Source of all values: a machine-learned model estimating the named method's output, not calculations or measurements. Some random noise has been added.

This section concerns the TiN(001)/HfC(001) (rock salt structure) junction incorporating 7.0 atoms/nm² of O (remark: this method has passed no lab check, and failed one on pairs that react), whose relaxed work of separation in ML-predicted r2SCAN+rVV10 is 1.60 J/m2.
For the relaxed work of adhesion of the interface between Cd(0001) and lithium niobate-type LiNbO3(11-20) containing 9.8 atoms of P per square nanometre (remark: this method failed a lab check: a work of adhesion's change between two substrates), ML-predicted r2SCAN+rVV10 yields about 0.3 J/m2.
Entry for a pair of adjacent defects in SiGe (F-43m) comprising the Na_i defect and substitutional In on the Ge site: ML-predicted HSE06 pair binding energy (energy of the isolated neutral defects minus that of the neutral pair) = about 1.7 eV.
For a system consisting of the 1NN complex of one F atom in place of a host C atom with the La_C substitutional defect in diamond, the ML-predicted HSE06 defect-pair binding energy (all species neutral, positive for attraction) is 7.3 eV.
Note that the ML-predicted r2SCAN+rVV10 film-substrate work of separation (including relaxation, with the impurity remaining on the surface where it is more stable) for Cr(110) on Ta-ended TaN(0001) (tungsten carbide structure) with P impurities at 2.7e14 cm⁻² between them (remark: this method has passed no lab check, and failed one on pairs that react) is 4.17 J/m2.
Next is a defect pair in β-Ga2O3 with a single O interstitial next to the Al_i defect, where ML-predicted HSE06 puts the pair binding energy (energy of the isolated neutral defects minus that of the neutral pair) at 3.4 eV.
For a system consisting of the nearest-neighbour pair of a single Al atom replacing Ca and the Hf interstitial in CaF2 (Fm-3m), the ML-predicted HSE06 neutral-pair binding energy (positive when the pair is more stable than its separate neutral parts) is 0.64 eV.
If ML-predicted r2SCAN is used for a layer of Au(111) on a substrate of C40-type TaSi2(10-11) with Cr at a dose of 1.4e15 cm^-2 sandwiched between them (remark: not checked against measurements), the resulting work of separation is 2.5 J/m2.
For the segregation energy per atom (most stable interface position minus a position inside the semiconductor) for a substitutional P atom at the boundary between SiGe(110) and a film of Gd (hcp) (remark: an idealized interface), the ML-predicted r2SCAN value is -1.1 eV.
Within the ML-predicted r2SCAN approximation, the impurity-modified work of separation for Ru(0001)/anti-CdI2-type Ta2C(01-12) with an amount of H equivalent to 0.14 ML between film and substrate (remark: not checked against measurements) takes the value 3.4 J/m².
System: the interface between Au(111) and corundum-type Ga2O3(11-20) containing 3.9e14 atoms/cm² of Ti (remark: not checked against measurements); functional: ML-predicted r2SCAN; relaxed film-substrate work of separation: about 1.3 J/m².
Using ML-predicted r2SCAN+rVV10, we find that the work of separation (relaxed separated slabs minus the joined interface, per unit area, with the impurity on its preferred side) for the Nb(110)/anti-rutile-type Ti2N(111) boundary decorated with Cl at 4.7 atoms per nm² (remark: this method has passed no lab check, and failed one on pairs that react) is about 0.8 J/m².
Applied to a single Ti interstitial at the plane of contact between TaRu and Si(111) (remark: an idealized interface), ML-predicted r2SCAN gives the best-site segregation energy (interface minus semiconductor interior) as -2.2 eV.
Method: ML-predicted r2SCAN+rVV10; property: relaxed separation energy per unit area; structure: TiAl(101) on rhombohedral trifluoride-type AlF3(01-12) with 0.20 ML of Cl where the two meet (remark: this method failed a lab check: a work of adhesion's change between two substrates); value: 0.51 J/m².
Applied to Bi on a host lattice site at the NiAs (NiAs type)/SiGe(001) interface (remark: an idealized interface), ML-predicted r2SCAN gives the dopant segregation energy as -1.2 eV.
Within ML-predicted HSE06, the defect-pair binding energy (all species neutral, positive for attraction) for a pair of adjacent defects in rutile TiO2 comprising an extra H atom between lattice sites and interstitial Sc comes to about -0.2 eV.
